Estimates, from a fitted model

# ML-estimated lattice parameter a [Å]; ML-estimated thermal expansion coefficient α [10⁻⁶/K]; ML-estimated Debye characteristic temperature [K]; ML-estimated thermal conductivity [W/(m K)]; ML-estimated bulk modulus K [GPa]
Fd-3m Zn0.6039Be0.0061Mn0.45Fe1.94O4 is 8.79 8.1 528 5.9 173
Fd-3m MgGd2Se3.7S0.3 is 11.75 8.8 221 1.78 60
P42mc CaGe2As2 is 4.284 13.7 301 3.01 59
I4/mmm Hf1.3Sc0.7Hg is 3.579 11.3 235 20.8 99
P312 SiIrPbSe6 is 6.61 10.8 179 1.43 43.8
R-3c Na5IO6 is 7.53 29.1 430 2.44 58
R-3m RbEuSe2 is 4.343 19.8 179 1.64 36.5
Fm-3m LiPt2Ga is 5.580 13.4 272 90 178
Fd-3m Ni0.28Cu0.72Co2Se4 is 10.17 11.7 269 2.94 101
Pm-3m In0.9Si0.1Pd is 5.826 16.7 235 26.3 124
Fd-3m TaAgWO6 is 6.78 6.6 284 1.40 123
P63/mmc Pt3B is 4.769 8.4 231 32.2 264
Fm-3m Sn2MnI6 is 8.20 25.2 119 0.50 18.2
I4/m Tl9CrTe6 is 9.69 21.0 109 0.468 24.7
P4/nmm SmSiFe is 4.058 10.7 328 5.3 81
P4/nmm CaBrN is 4.360 25.5 243 3.15 31.5
I-43d BaGd2S4 is 8.98 12.5 264 1.32 65
I4/mmm SrFe2Ge2 is 4.111 15.9 306 3.18 71
Im-3 FePdGe6 is 7.42 14.6 340 9.2 113
double perovskite Ba2DyTaO6 (Fm-3m) is 8.32 7.0 421 3.05 154
P4/mbm Si9Ru8S26 is 6.83 9.4 314 7.1 43.6
P4/mmm Ba0.05Sr0.95GdFeCuO5 is 3.842 12.7 406 4.10 116
P6/mmm YPd2Al3 is 5.733 11.4 405 34.1 123
Fm-3m Cu3Co is 3.858 15.7 360 92 146
P63cm K3Cr2F9 is 5.802 25.2 374 1.80 40.3
F-43m LiMgAuPt is 6.115 16.1 232 104 114
P63/mmc Nb2Ge0.16As0.84N is 3.672 8.2 434 10.6 209
P63/mmc BaTi0.3Fe0.7O3 is 5.061 12.4 412 1.81 132
P4 Zn8Bi8SI is 9.65 15.6 166 0.95 46.7
Fm-3m CrFeSi is 5.340 10.4 642 12.9 184
I4/mmm AgGe2Pd5 is 5.417 14.8 268 24.3 158
Fm-3m Re0.2Rh0.8 is 4.043 7.5 450 83 287